# Estimates from a network trained on simulations for possibly hypothetical materials

ML-r²SCAN+rVV10 predicts that Nb3Au(111) grown on Te(10-10) (remark: this method failed a lab check) has a W_sep of 3.3 J/m².